Predictions of a model fitted to DFT (not calculations).

compound  symmetry  system  functional  result
Ce2W3O12  C2/c  (010) surface, from the bulk band edges  ML-DFT-HSE06  ionization energy 6.38 eV
Tl₂₂H₄₀N₁₀O₈  P2  -  ML-r2SCAN+rVV10  hole effective mass 1.10 m_e
HgCdO₂(111̄) (C2/m)/BaTiO₃(110) (P4mm) heterointerface, fit 2  -  -  ML-r2SCAN+rVV10 with HSE06 band edges  hole barrier from the film into the substrate 0.31 eV
RbSb3O8  P21/c  (111) surface  ML-DFT-r2SCAN  ionization energy 6.39 eV